According to ML-r2SCAN+rVV10, platinum ditelluride monolayer/cadmium(10-10) has an ideal work of separation (unrelaxed) of 0.5 J m⁻². At the ML-r2SCAN+rVV10 level, indium monoselenide monolayer/tantalum nitride (100) shows an ideal work of separation (unrelaxed) of 2.6 J m⁻². According to ML-r2SCAN+rVV10, monolayer WSi2N4 on NiAl(110) has an ideal work of separation (unrelaxed) of 0.3 J m⁻². According to ML-r2SCAN+rVV10, zirconium diselenide monolayer/copper(110) has an ideal work of separation (unrelaxed) of 1.1 J m⁻². According to ML-r2SCAN+rVV10, gallium(II) sulfide monolayer/niobium(110) has an ideal work of separation (unrelaxed) of 4.6 J m⁻². According to ML-r2SCAN+rVV10, monolayer GeSe on Bi(0001) has an ideal work of separation (unrelaxed) of 0.4 J m⁻². At the ML-r2SCAN+rVV10 level, titanium trisulfide monolayer/Pt3Sn(111) shows an ideal work of separation (unrelaxed) of 1.1 J m⁻². According to ML-r2SCAN+rVV10, lead iodide monolayer/magnesium(0001) has an ideal work of separation (unrelaxed) of 0.2 J m⁻². According to ML-r2SCAN+rVV10, monolayer PtS2 on NbC(100) has an ideal work of separation (unrelaxed) of 1.1 J m⁻². At the ML-r2SCAN+rVV10 level, MoSi2N4 monolayer/tin(100) shows an ideal work of separation (unrelaxed) of 0.3 J m⁻². At the ML-r2SCAN+rVV10 level, WSi2N4 monolayer/purple plague (111) shows an ideal work of separation (unrelaxed) of 0.3 J m⁻². According to ML-r2SCAN+rVV10, germanium monosulfide monolayer/zinc(10-10) has an ideal work of separation (unrelaxed) of 0.5 J m⁻². According to ML-r2SCAN+rVV10, tin diselenide monolayer/iridium(100) has an ideal work of separation (unrelaxed) of 4.8 J m⁻². At the ML-r2SCAN+rVV10 level, gallium selenide monolayer/nickel ditelluride shows an ideal work of separation (unrelaxed) of 0.3 J m⁻². According to ML-r2SCAN+rVV10, arsenene monolayer/osmium(10-10) has an ideal work of separation (unrelaxed) of 3.2 J m⁻². According to ML-r2SCAN+rVV10, platinum disulfide monolayer/cobalt(10-10) has an ideal work of separation (unrelaxed) of 2.1 J m⁻².